LaScPd [P4/nmm] was studied in ML-DFT (r2SCAN), where its formation energy equals -0.60 eV per atom. Ca3Ni3Sb16Pd6Pt8 [C2/m] was studied in ML-DFT (r2SCAN), where its formation energy equals -0.54 eV per atom.